Estimates for ideal, clean interfaces

| Compound | Functional | Remark | Work of separation [J/m^2] |
|---|---|---|---|
| GdGaO3 (110) covered by Cr3C (010) | estimated r2SCAN+rVV10 | this method failed a lab check: work of separation | 3.37 |
| Ti5Si3 (0001) covered by TaN (11-20) [P-6m2] | estimated r2SCAN+rVV10 | - | 4 |
| P63/mcm Y5Ge3(10-10) on I4/mcm CuAl2(110) | estimated r2SCAN+rVV10 | - | 2.4 |
| MoGe2 (001) covered by LaS (100) | estimated r2SCAN+rVV10 | - | 1.81 |